Surrogate-model predictions

the Ni (001)/Al₂SiO₅ (001) interface was studied in ML-predicted r2SCAN+rVV10 (remark: this method failed a lab check: a work of adhesion's change between two substrates), where its interfacial work of separation equals 1.2 J/m².